# Values estimated by a neural network for known or invented materials

crystal & functional & remark & interface separation energy [J/m2] \\
\hline
CuAu(101) on CaCO3(10−14) (calcite structure) & ML-r2SCAN+rVV10 & this method failed a lab check & 0.58 \\
Sb(0001) on BaO-terminated cubic perovskite-type BaTiO3(001) & ML-r2SCAN+rVV10 & this method failed a lab check & 0.35 \\